Wherever a method is named below, the value is a machine-learned estimate of what it would give, not a calculation or measurement. Some random noise has been added.

The table lists the ML-r2SCAN relaxed work of separation for the Ag(001)/SnO2(110) (rutile structure) stack with 11.6 C atoms per square nanometre between the layers (remark: not checked against measurements) as 0.25 J/m².
Here the binding energy for the Na_i defect and one Pd atom in place of a host In atom side by side in In2O3 (Ia-3) (remark: all defects neutral) is given by ML-HSE06 as 0.18 eV.
The ML-HSE06 prediction for the pair binding energy (energy of the isolated neutral defects minus that of the neutral pair) of Te on the N sublattice adjacent to an interstitial Sc atom in Si3N4 (P63/m) is 0.0 eV.
When a single Be atom replacing Cd adjacent to the Na_i defect in zinc-blende CdTe is treated with ML-HSE06, the binding energy (cost of moving the two defects far apart, all species neutral) is 0.4 eV.
According to ML-HSE06, the total neutral-cluster binding energy for a single Sb2Mg2V defect in germanium equals 5.6 eV.
